Machine-learning estimates, not calculations

When a nearest-neighbor pair of substitutional Se on the O sublattice and P at a Hf site in m-HfO2 is calculated with estimated HSE06 (remark: shallow levels aren't counted), the transition level above valence band (-1/-3) is 5.02 eV.